Neural-network predictions for real and hypothetical materials

Calculations on Ca$_{2}$FeRuP$_{2}$ [No. 115] with ML-r2SCAN+rVV10 yield an energy of the lowest plasmon mode of 17 eV. Calculations on Sr$_{6}$Ga$_{2}$Cu$_{4}$Bi$_{2}$Te$_{3}$Se$_{7}$ [No. 111] with ML-r²SCAN yield an energy of the lowest plasmon mode of 12 eV.